Machine-learning estimates, not calculations

At the ML-predicted r2SCAN level, the Ag_Ti-V_Ti pair in TiC (rock-salt) shows a kinetic barrier to long-range diffusion of 4.96 eV.
At the estimated r2SCAN level, mobile interstitial Au with charge +1 in AlAs (F-43m) (zinc-blende) shows a migration barrier of 0.46 eV.
At the ML-r2SCAN level, interstitial As carrying total charge +1 in 4H-SiC shows a hopping barrier for long-range diffusion of 2.45 eV.
According to surrogate r2SCAN, migration of interstitial tungsten in HfSiO4 (I41/amd) (zircon-type, charge +1) has a migration barrier of 1.05 eV.
According to estimated r2SCAN, Zn_i, q = 0 in C (Fd-3m) (diamond-cubic) has a diffusion barrier of 2.17 eV.
At the ML-r2SCAN level, the +1 state of the interstitial Re atom in α-Al2O3 shows a diffusion barrier of 3.61 eV.
According to ML-estimated HSE06, Zr in interstitial configuration with charge +1 in rhombohedral YOF has a migration energy of 1.77 eV.
According to surrogate r2SCAN, the +1 state of Au atom at an interstitial site in GaSb (F-43m) (zinc-blende) has a diffusion barrier of 0.34 eV.
According to surrogate r2SCAN, H migration by the vacancy mechanism in Ti (P63/mmc) (hcp, on Ti's site, paired with a vacancy of Ti) has a migration energy of 0.84 eV.
At the surrogate r2SCAN level, interstitial Ar diffusion in Y2O3 (Ia-3) (bixbyite, charge 0) shows an activation energy for migration of 1.35 eV.
At the ML-predicted HSE06 level, interstitially diffusing Mn with charge +1 in GaN (P63mc) (wurtzite) shows a migration barrier of 1.27 eV.
At the surrogate r2SCAN meta-GGA level, vanadium migration by the vacancy mechanism in ZrN (Fm-3m) (rock-salt, on Zr's site, paired with a vacancy of Zr) shows a migration barrier of 3.89 eV.
At the estimated r2SCAN level, vacancy-mediated Nb_In (V_In partner), q = -1 in InP (zinc-blende) shows a migration enthalpy of 1.77 eV.
According to ML-estimated r2SCAN, Ti_i, q = +1 in In0.5Ga0.5As, with In and Ga in alternate (001) planes (the real alloy is mostly random) has an energy barrier for diffusion (excluding formation) of 0.96 eV.
According to surrogate r2SCAN, the +1 state of Nb_Be bound to a nearest-neighbour Be vacancy in wurtzite BeO has an activation energy for migration of 2.66 eV.
At the ML-estimated HSE06 level, interstitially diffusing Pd, q = +3 in tetragonal ZrO2 shows a migration enthalpy of 2.38 eV.